Approximate values from a learned model for real and hypothetical materials:

formula & space group & system & functional & remark & result \\
\hline
GeS$_{3}$Si & P2$_{1}$/c & H$_{i}$ defect, at the allowed chemical potentials that minimize its formation energy & ML-r²SCAN+rVV10 with HSE06 band edges & further charges may be stable & defect formation energy E^f for a mid-gap Fermi level 1.5 eV \\
kesterite-type CZTS & - & Ru$_{S}$ defect, at the allowed chemical potentials that minimize its formation energy & ML-r²SCAN with HSE06 band edges & further charges may be stable & defect formation energy E^f for a mid-gap Fermi level 3.3 eV \\
AsInSeZn & R3m & Li$_{i}$ defect & an ML model of the study of a defect (r²SCAN+rVV10, against HSE06's band edges) & further charges may be stable & ΔE$_{f}$ of the defect at midgap under optimal growth conditions for its formation 0.2 eV \\
magnesium mercury telluride MgHg$_{2}$Te$_{3}$ & Cc & Cl$_{i}$ defect & an ML model of the study of a defect (r²SCAN+rVV10, against HSE06's band edges) & further charges may be stable & ΔE$_{f}$ of the defect at midgap under optimal growth conditions for its formation 1.7 eV \\
LSO (Lu$_{2}$SiO$_{5}$) & C2/c & H$_{i}$ defect, at the allowed chemical potentials that minimize its formation energy & ML-r²SCAN with HSE06 band edges & further charges may be stable & defect formation energy E^f for a mid-gap Fermi level 1.0 eV \\
wurtzite-stannite copper magnesium tin sulfide & - & K$_{Mg}$ defect, at the allowed chemical potentials that minimize its formation energy & ML-r²SCAN with HSE06 band edges & further charges may be stable & defect formation energy E^f for a mid-gap Fermi level 1.6 eV \\
magnesium zinc selenide MgZn$_{3}$Se$_{4}$ & P$\bar{4}$3m & Al$_{Mg}$ defect & an ML model of the study of a defect (r²SCAN, against HSE06's band edges, with one trapped carrier's self-interaction removed) & further charges may be stable & ΔE$_{f}$ of the defect at midgap under optimal growth conditions for its formation -0.5 eV \\
barium pentatitanate (BaTi$_{5}$O$_{11}$) & P2$_{1}$/c & Al$_{Ti}$ defect & an ML model of the study of a defect (r²SCAN, against HSE06's band edges) & further charges may be stable & ΔE$_{f}$ of the defect at midgap under optimal growth conditions for its formation 0.5 eV \\
NaNdS₂ (sodium neodymium sulfide) & R3̄m & cobalt replacing sodium & an ML model of the study of a defect (r²SCAN, against HSE06's band edges) & further charges may be stable & ΔE$_{f}$ of the defect at midgap under optimal growth conditions for its formation 1.0 eV \\
SrTiN2 & R-3m & interstitial N, in the growth that favours it most & ML-r²SCAN with HSE06 band edges & further charges may be stable & defect formation energy E^f for a mid-gap Fermi level 2.7 eV \\
gallium aluminum arsenide Ga$_{3}$AlAs$_{4}$ & P$\bar{4}$3m & V$_{Ga}$ defect, at the allowed chemical potentials that minimize its formation energy & ML-r²SCAN with HSE06 band edges & further charges may be stable & defect formation energy E^f for a mid-gap Fermi level 2.5 eV \\
pectolite (Ca$_{2}$HNaO$_{9}$Si$_{3}$) & - & La$_{Ca}$ defect, at the allowed chemical potentials that minimize its formation energy & ML-r²SCAN with HSE06 band edges & further charges may be stable & defect formation energy E^f for a mid-gap Fermi level 0.7 eV \\